Task: estimate the ML-r2SCAN+rVV10 result for YGa₂Si₂Sb₃ in Fm-3m, no. 225.
Answer: estimated energy band gap 0.00 eV

Q: What does ML-r2SCAN give for CaPr₂Si₆Ag₃ in P-4m2, no. 115 (remark: 4f levels left out)?
A: The estimated energy band gap is 0.00 eV.

Q: What does ML-r2SCAN give for Sr₆Mg₁₈TiAl₃ in P2₁/m, no. 11?
A: The estimated energy band gap is 0.00 eV.

Q: What does ML-r2SCAN give for AlTc in Pm-3m?
A: The estimated energy band gap is 0.00 eV.